1. tetragonal ordered Hf0.5Ti0.5O2 (I41): ML-DFT-r2SCAN electronic contribution to the dielectric constant from r2SCAN 5.2
2. ScNbO4 (P2/c): ML-HSE06, on the structure from r2SCAN ε∞ 4.6